These calculated values have been blurred a little, so none is exact

Formula & Space group & Case & Functional & Remark & Result \\
\hline
gallium nitride & - & germanium–vacancy defect pair (GeGa–VGa) & approximate HSE06 & - & binding energy (positive if they attract) (Ge_Ga(+1) + v_Ga(-2) → Ge_Ga–v_Ga(-1)) 1.35 eV \\
ZrO2 & P21/c & Ca migration by the interstitial mechanism, monoclinic, charge +2 & approximate r²SCAN & - & migration barrier (within the (-1 0 2) plane) 2.44 eV \\
HfZrO4 & Pc & Ga on Hf's site next to Ti on Hf's site, an ordered alloy & approximate HSE06 & some electrons of Ga_Hf–Ti_Hf(-4) may be the host's own; the host may rearrange around Ga_Hf–Ti_Hf(-4) & binding energy (positive if they attract) (Ga_Hf(-2) + Ti_Hf(-2) → Ga_Hf–Ti_Hf(-4)) -0.51 eV \\
monoclinic hafnium oxide & - & magnesium–sulfur defect pair (MgHf–SO) & approximate HSE06 & - & transition level above valence band (0/-2) 2.4 eV \\
zinc-blende SiGe & F-43m & P on Ge's site next to interstitial H, an ordered alloy & approximate HSE06 & - & binding energy (positive if they attract) (between neutral defects) 1.66 eV \\
anatase titanium dioxide & - & diffusion of interstitial sodium, 1+ charge state & approximate HSE06 & - & migration barrier (in all three dimensions) 0.24 eV \\
gallium arsenide & - & indium–silicon defect pair (InGa–SiGa) & approximate HSE06 & - & binding energy (positive if they attract) (Fermi level at the valence band's top) 0.47 eV \\
wurtzite ZnO & P63mc & Ag on Zn's site next to In on Zn's site & approximate HSE06 & - & binding energy (positive if they attract) (between neutral defects) 1.54 eV \\
sapphire (alumina) & - & chlorine–hydrogen defect pair (Cl_O–H_i) & approximate HSE06 & - & binding energy (positive if they attract) (between neutral defects) 3.89 eV \\
c-boron nitride & - & beryllium–silicon defect pair (BeB–SiB) & approximate HSE06 & - & binding energy (positive if they attract) (Fermi level at the conduction band's bottom) 0.81 eV \\
alpha-quartz silica & - & aluminum–aluminum defect pair (AlSi–AlSi) & approximate HSE06 & - & binding energy (positive if they attract) (Al_Si(-1) + Al_Si(0) → Al_Si–Al_Si(-1)) 0.37 eV \\
beta-gallium oxide & - & aluminum–zirconium defect pair (AlGa–ZrGa) & approximate HSE06 & - & binding energy (positive if they attract) (between neutral defects) 0.01 eV \\
c-indium oxide & - & gallium–molybdenum defect pair (GaIn–MoIn) & approximate HSE06 & - & binding energy (positive if they attract) (Ga_In(0) + Mo_In(+1) → Ga_In–Mo_In(+1)) -0.23 eV \\
germanium & - & diffusion of interstitial gallium, 1+ charge state & approximate r²SCAN & - & migration barrier (in all three dimensions) 0.93 eV \\
aluminum nitride & - & carbon–zinc defect pair (CN–ZnAl) & approximate HSE06 & C_N–Zn_Al(+3) has rearranged away from the named sites & transition level below conduction band (+3/0) 4.64 eV \\
4H-silicon carbide & - & diffusion of interstitial fluorine, 1+ charge state & approximate r²SCAN & - & migration barrier (within the (0 0 1) plane) 1.91 eV \\